Machine-learning estimates, not calculations

Formula, Functional, Remark, Work of separation [J/m²]
Fm-3m Rh(111) on Cmcm InPO4(010), estimated r²SCAN+rVV10, this method failed a lab check: work of separation, 1.11
cubic HfRu(110) with an α-Ti3AlC2(0001) overlayer, estimated r²SCAN+rVV10, -, 4.28
tetragonal Zr3Te(100) with a L12 NbIr3(110) overlayer, estimated r²SCAN+rVV10, -, 4.8
Fm-3m ZrC(100) on Pm-3m BaZrO3(100), estimated r²SCAN+rVV10, this method failed a lab check: work of separation, 1.23